Provenance: each value below was estimated by a machine-learned model emulating the named method, and none was calculated or measured. Some random noise has been added.

Method: estimated HSE06; property: binding energy (positive if they attract) (between neutral defects); structure: Ag on Si's site next to F on Ge's site in zinc-blende SiGe (F-43m, an ordered alloy); value: about 2.6 eV.
Checked the estimated HSE06 binding energy of the added interstitial for the complex formed when an extra chromium atom between lattice sites joins the N4V cluster in diamond cubic silicon (Fd-3m) (remark: all defects neutral) and got 0.44 eV.
Property: relaxed separation energy per unit area; system: a layer of Pd(001) on a substrate of ZrO2(-111) (baddeleyite type) with chlorine at an areal density of 7.9 nm^-2 sandwiched between them (remark: this method failed a lab check: a work of adhesion's change between two substrates); estimated r2SCAN+rVV10 value: 0.4 J/m^2.
Note that the estimated HSE06 binding energy (positive if they attract) (between neutral defects) for a substitutional Ru impurity at the W site next to a substitutional Nb impurity at the W site in 2H-WS₂ is 0.35 eV.
The estimated r²SCAN functional places the bulk-to-interface transfer energy (dopant energy at the best interface site minus that in the semiconductor) for a single molybdenum interstitial at the interface of Si(001) with an overlayer of HfSiO4 (remark: an idealized interface; a learned potential made the glass) at 0.44 eV.
In the estimated HSE06 description of Au on Ga's site next to Sr on Ga's site in CuAu-I ordered InGaAs2 (P-4m2, an ordered alloy), the E_b (neutral pair from neutral constituents, positive if bound) is 0.51 eV.
